# Predictions of a model fitted to DFT for real and hypothetical materials (not calculations)

Calculations on the (001) surface of CuIn2Te4 (space group I-42m) with ML-r2SCAN yield a work function of 5.25 eV.

With ML-r2SCAN, we obtain for amorphous W38Ni36B26 (at.%) (remark: a learned potential made the glass) a formation energy of 0.02 eV/atom.

With an ML model of the study of a defect (r2SCAN+rVV10, against HSE06's band edges), we obtain for the Cl interstitial in Sc2TeS2 (space group Immm) (remark: further charges may be stable) a defect's formation energy in mid-gap, under the growth that favours it of 1.46 eV.

Calculations on Tb2Ho2CdS7 (space group P1) with ML-r2SCAN and r2SCAN+rVV10 yield a static dielectric constant of 17.5.

With ML-r2SCAN, we obtain for the (110) surface of Ra2YbPaO6 (space group Fm-3m) a surface energy of 1.18 J/m².

Calculations on the (010) surface of Mn2GeSi (space group P21) with ML-r2SCAN yield a work function of 4.47 eV.

With ML-r2SCAN, we obtain for MgSnNi2 (space group Pmn21) a plasma frequency of 4.91 eV.

With ML-r2SCAN+rVV10, we obtain for Fm-3m HoS(100) on Cmcm ScGe2(010) (remark: this method failed a lab check) a work of separation of 2.22 J/m².

With ML-r2SCAN+rVV10, we obtain for C10H10O6 (space group P-1) a hole mass of 5.8 m_e.

With ML-r2SCAN with HSE06 band edges, we obtain for the diamond(001)/Zr5Si3 interface (remark: this method failed a lab check) an electron barrier of 3.98 eV.

With ML-r2SCAN, we obtain for the (01-15) surface of Y2Al2C3 (space group R-3m) an ionization energy of 3.33 eV.

Calculations on the (21-31) surface of SrPd5 (space group P6/mmm) with ML-r2SCAN yield a work function of 4.16 eV.